I-42d CdSnAs2(100) on R-3 ZnSnF6(01-12)
functional: ML-r2SCAN+rVV10
remark: this method failed a lab check
ideal work of separation: 0.43 J/m^2

Fm-3m MgO(100) on Cmcm Sr2Ta2O7(010)
functional: ML-r2SCAN+rVV10
remark: this method failed a lab check
ideal work of separation: 0.66 J/m^2

P42/nmc ZrO2(100) on Pna21 CdP2(010)
functional: ML-r2SCAN+rVV10
remark: this method failed a lab check
ideal work of separation: 0.87 J/m^2

YB2(10-11) (P6/mmm)/ZnCN2(110) (I-42d)
functional: ML-r2SCAN+rVV10
remark: this method failed a lab check
ideal work of separation: 1.35 J/m^2